crystal  method  remark  formation energy relative to the pure elements [eV/atom]
glassy S-Se-Nb (34 at.% Se and 18 at.% Nb, balance S)  ML-r²SCAN+rVV10  a learned potential made the glass  -0.4
glassy Te-W-S-Se (28 at.% W, 19 at.% S and 16 at.% Se, balance Te)  ML-r²SCAN+rVV10  a learned potential made the glass  -0.3
amorphous Si48Al35Ni17 oxide  ML-r²SCAN+rVV10  a learned potential made the glass  -2.9
glassy Y₃S₇  ML-r²SCAN+rVV10  a learned potential made the glass  -1.7
melt-quenched amorphous Ca-Zr-Zn (30 at.% Zr and 19 at.% Zn, balance Ca)  ML-r²SCAN  a learned potential made the glass  0.1
amorphous Ge10Zn9Te81  ML-r²SCAN+rVV10  a learned potential made the glass  0.0
glassy C:H (44 at.% H, density 1.638 g/cm³)  ML-r²SCAN+rVV10  a learned potential made the glass  0.1
glassy tellurium potassium boron oxide (Te₀.₅K₀.₃B₀.₂O₁.₄₅)  ML-r²SCAN+rVV10  a learned potential made the glass  -1.6
amorphous Fe58Co23Mg14Si5  ML-r²SCAN  a learned potential made the glass  0.0
glassy SiBON (32.7 at.% Si, 1.7 at.% B, 61 at.% O and 4.6 at.% N)  ML-r²SCAN+rVV10  a learned potential made the glass  -2.8
glassy hafnium zirconium barium oxide (Hf₀.₄₈Zr₀.₄₄Ba₀.₀₈O₁.₉₂)  ML-r²SCAN+rVV10  a learned potential made the glass  -3.7
glassy Si-Ga-Ta (42 at.% Ga and 16 at.% Ta, balance Si)  ML-r²SCAN+rVV10  a learned potential made the glass  0.1
glassy Bi-doped Ga₂O₃ (22 cation % Bi)  ML-r²SCAN+rVV10  a learned potential made the glass  -1.9
glassy AlBSrON (19.8 at.% Al, 15.1 at.% B, 12.2 at.% Sr, 29.6 at.% O and 23.3 at.% N)  ML-r²SCAN+rVV10  a learned potential made the glass  -2.2
melt-quenched amorphous W-La-P-Ta (24 at.% La, 20 at.% P and 5 at.% Ta, balance W)  ML-r²SCAN  a learned potential made the glass  -0.1
glassy AlYSrON (21.6 at.% Al, 16.9 at.% Y, 4.8 at.% Sr, 45.4 at.% O and 11.4 at.% N)  ML-r²SCAN+rVV10  a learned potential made the glass  -3.1
amorphous Al28S43Se29  ML-r²SCAN+rVV10  a learned potential made the glass  -0.7
amorphous Fe30B29W41  ML-r²SCAN  a learned potential made the glass  0.1
glassy tin zinc gallium oxide (Sn₀.₄₄Zn₀.₃₆Ga₀.₂O₁.₅₄)  ML-r²SCAN+rVV10  a learned potential made the glass  -1.8
glassy Te-Si (5 at.% Si, balance Te)  ML-r²SCAN+rVV10  a learned potential made the glass  0.1
glassy Cu-P (46 at.% P, balance Cu)  ML-r²SCAN  a learned potential made the glass  0.1
glassy lead lanthanum hafnium oxide (Pb₀.₃₉La₀.₃₃Hf₀.₂₈O₁.₄₄₅)  ML-r²SCAN+rVV10  a learned potential made the glass  -2.9
glassy S-Sb-As (23 at.% Sb and 18 at.% As, balance S)  ML-r²SCAN+rVV10  a learned potential made the glass  -0.1
glassy Se-Sb-As (24 at.% Sb and 7 at.% As, balance Se)  ML-r²SCAN+rVV10  a learned potential made the glass  -0.1
glassy Te-Sn-Ga (6 at.% Sn and 5 at.% Ga, balance Te)  ML-r²SCAN+rVV10  a learned potential made the glass  0.0
glassy tantalum tungsten oxide (Ta₀.₅₂W₀.₄₈O₂.₇₄)  ML-r²SCAN+rVV10  a learned potential made the glass  -2.6
glassy titanium tantalum oxide (Ti₀.₇Ta₀.₃O₂.₁₅)  ML-r²SCAN+rVV10  a learned potential made the glass  -3.2
glassy BYON (37.1 at.% B, 7.1 at.% Y, 35.2 at.% O and 20.7 at.% N)  ML-r²SCAN+rVV10  a learned potential made the glass  -2.1
glassy hafnium niobium silicon oxide (Hf₀.₅₁Nb₀.₂₆Si₀.₂₃O₂.₁₃)  ML-r²SCAN+rVV10  a learned potential made the glass  -3.3
glassy SiAlHfON (18.5 at.% Si, 12.6 at.% Al, 5.9 at.% Hf, 53.5 at.% O and 9.4 at.% N)  ML-r²SCAN+rVV10  a learned potential made the glass  -2.8
glassy SiCaON (25.8 at.% Si, 19.5 at.% Ca, 21.9 at.% O and 32.8 at.% N)  ML-r²SCAN+rVV10  a learned potential made the glass  -2.0
amorphous Ni49Zr41Al10 oxide  ML-r²SCAN+rVV10  a learned potential made the glass  -2.9